{"formula": "cubic Er2Po2O7", "sg": "Fd-3m", "xc": "ML-r²SCANh", "remark": "without LO-TO splitting", "highest zone-center phonon frequency [cm-1]": 650}